Estimates, from a fitted model

Table. ML-estimated volume per atom V₀ [Å³/atom].
BaAgYS3 is 24.1
La6I3O7F is 21.2
Sr2F2Fe2OSe2 is 17.34
orthorhombic Sr3B2N4 (space group P212121) is 16.34
Ti2Cl8S is 27.3
SrEuAgO4 is 14.19
ZrPH10C4I3 is 15.98
monoclinic K2PdC4Br2N4 (space group P21/c) is 21.0
Nb7Cd12 is 19.02
Co1.61Ni1.39V2O8 is 11.01
CaLu2MgO5 is 12.39
orthorhombic BaNd2Te4 (space group Pnma) is 36.4
Na2Zn2Cd11O14 is 12.99
AgInSc4Se8 is 24.6
Ru2P3Pb2BrO15 is 14.33
Na3Sr3InAs4 is 27.8